# Output of a DFT surrogate for real and hypothetical materials

Within ML-r2SCAN with HSE06 band edges, Si on Al's site in CaAl2O4 in P21/c (remark: further charges may be stable) is found to have a (+/0) level relative to the valence band maximum of 6.00 eV.
Within ML-r2SCAN+rVV10 with HSE06 band edges, Br at the Se position in zirconium triselenide in P21/m (remark: further charges may be stable) is found to have a (+/0) level relative to the valence band maximum of 1.00 eV.
Ag at the Cu position in Al2Cu2SeS3 in C2 was studied in ML-r2SCAN with HSE06 band edges (remark: further charges may be stable), where its (+/0) level relative to the valence band maximum equals 0.13 eV.
Ho on the Na site in HoNa3N2 in P-3m1 was studied in ML-r2SCAN with HSE06 band edges (remark: further charges may be stable; 4f levels left out), where its (+/0) level relative to the valence band maximum equals 1.72 eV.
Within ML-HSE06, Br at the S position in germanium disulphide in I41/acd (remark: further charges may be stable) is found to have a (+/0) level relative to the valence band maximum of 2.08 eV.
Ge at the As position in lanthanum diarsenide in Cc was studied in ML-HSE06 (remark: further charges may be stable), where its (+/0) level relative to the valence band maximum equals 0.18 eV.
Within ML-r2SCAN with HSE06 band edges, H in an interstitial position in Na3SbO3 in I-43m (remark: further charges may be stable) is found to have a (+/0) level relative to the valence band maximum of 2.24 eV.
Within ML-r2SCAN with HSE06 band edges, P at the Ge position in melilite-type MgSr2Ge2O7 (remark: further charges may be stable) is found to have a (+/0) level relative to the valence band maximum of 4.65 eV.
A native K interstitial in LaKGeS4 in P21 was studied in ML-DD-RSH-CAM (remark: further charges may be stable), where its (+/0) level relative to the valence band maximum equals 3.77 eV.
Within ML-r2SCAN with HSE06 band edges, an Al vacancy in Ga2Al2MgSiP6 in P21 (remark: further charges may be stable) is found to have a (+/0) level relative to the valence band maximum of 1.00 eV.
Dy at the Hg position in ordered Hg0.5Zn0.5S in Pmn21 was studied in ML-DD-RSH-CAM (remark: further charges may be stable; 4f levels left out), where its (+/0) level relative to the valence band maximum equals 1.87 eV.
Within ML-HSE06, substitutional O in tellurium in P3121 (remark: further charges may be stable) is found to have a (+/0) level relative to the valence band maximum of 0.01 eV.
Within ML-HSE06, Ta on V's site in HfV2MoO10 in Pc (remark: further charges may be stable) is found to have a (+/0) level relative to the valence band maximum of 1.05 eV.
A Mg vacancy in MnMg2BiO6 in P1 was studied in ML-r2SCAN with HSE06 band edges (remark: further charges may be stable), where its (+/0) level relative to the valence band maximum equals 0.78 eV.
Dy at the Sr position in Sr7ZrB6O18 in R-3 was studied in ML-r2SCAN with HSE06 band edges (remark: further charges may be stable; 4f levels left out), where its (+/0) level relative to the valence band maximum equals 4.66 eV.
Within ML-r2SCAN with HSE06 band edges, F at the O position in maricite-type VMgAgO4 (remark: further charges may be stable) is found to have a (+/0) level relative to the valence band maximum of 2.49 eV.